For the model, Ge4Bi2S7 gets an ML-estimated heat of formation of -0.44 eV per atom.